Properties predicted by machine learning for known or invented materials (not first-principles results)

ML-r²SCAN run on monoclinic AuLi₅O₄ (C2/m) finished: compression modulus = 80 GPa
ML-r²SCAN run on orthorhombic FeLiGeO₄ (C222₁), Li–Fe antisite pair, charge: 0 finished: site-exchange energy for two neighboring atoms = 1.33 eV